Machine-learning estimates, not calculations

MgAg (110) [Pm-3m] covered by TiN (100) [Fm-3m]
functional: ML-r2SCAN+rVV10
work per unit area to separate the interface into two free surfaces: 1.21 J/m2

YbIn (111) [Pm-3m] covered by W (110) [Im-3m]
functional: ML-r2SCAN+rVV10
work per unit area to separate the interface into two free surfaces: 2.99 J/m2

W (111) [Pm-3n] covered by Ni (100) [Fm-3m]
functional: ML-r2SCAN+rVV10
work per unit area to separate the interface into two free surfaces: 5.02 J/m2

LaSn₃ (100) [Pm-3m] covered by TaSi₂ (10-10) [P6₄22]
functional: ML-r2SCAN+rVV10
work per unit area to separate the interface into two free surfaces: 2.2 J/m2

ScAlO₃ (100) [Pnma] covered by SiO₂ (100) [I-42d]
functional: ML-r2SCAN+rVV10
work per unit area to separate the interface into two free surfaces: 3.25 J/m2

Al₂O₃ (100) [C2/m] covered by La (100) [Fm-3m]
functional: ML-r2SCAN+rVV10
remark: this method failed a lab check: work of separation
work per unit area to separate the interface into two free surfaces: 0.67 J/m2

P63/mmc Hf(10-10) on I4/mcm Zr2Ni(110)
functional: ML-r2SCAN+rVV10
work per unit area to separate the interface into two free surfaces: 3.56 J/m2

I4/mmm SrGa4(112) on Pm-3m PrCd(100)
functional: ML-r2SCAN+rVV10
work per unit area to separate the interface into two free surfaces: 1.98 J/m2

PrOI (001) [P4/nmm] covered by IrSi (011) [Pnma]
functional: ML-r2SCAN+rVV10
remark: this method failed a lab check: work of separation
work per unit area to separate the interface into two free surfaces: 0.29 J/m2

Er₂O₂Se (0001) [P-3m1] covered by CoPt (100) [P4/mmm]
functional: ML-r2SCAN+rVV10
remark: this method failed a lab check: work of separation
work per unit area to separate the interface into two free surfaces: 1.86 J/m2

NbAs₂ (20-1) [C2/m] covered by Pd₃S (001) [Cmcm]
functional: ML-r2SCAN+rVV10
work per unit area to separate the interface into two free surfaces: 2.42 J/m2

SrNiF₆ (10-10) [R-3m] covered by Pt₅Se₄ (001) [P2₁/c]
functional: ML-r2SCAN+rVV10
remark: this method failed a lab check: work of separation
work per unit area to separate the interface into two free surfaces: 0.54 J/m2

I-42m Cu2CdGeTe4(110) on I-42d CuAlS2(101)
functional: ML-r2SCAN+rVV10
work per unit area to separate the interface into two free surfaces: 0.63 J/m2

Ba₂PCl (0001) [R-3m] covered by Cs₂Se₃ (110) [Cmc2₁]
functional: ML-r2SCAN+rVV10
work per unit area to separate the interface into two free surfaces: 0.43 J/m2

LiBr (100) [Fm-3m] covered by Cu (111) [Fm-3m]
functional: ML-r2SCAN+rVV10
remark: this method failed a lab check: work of separation
work per unit area to separate the interface into two free surfaces: 0.42 J/m2

Cu₂GeSe₃ (010) [Cc] covered by CuInS₂ (110) [I-42d]
functional: ML-r2SCAN+rVV10
work per unit area to separate the interface into two free surfaces: 1.21 J/m2